{"compound": "(101̄) Ba₂Nb₃VO₁₂ surface", "space_group": "C2/m, No. 12", "system": "from the bulk band edges", "method": "ML-HSE06", "ionization potential [eV]": 7.66}
{"compound": "Cu₂Ga₂Se₃S", "space_group": "C2, No. 5", "system": "Ni_Cu", "method": "ML-r2SCAN with HSE06 band edges", "remark": "further charges may be stable", "transition level above valence band (+1/0) [eV]": 0.57}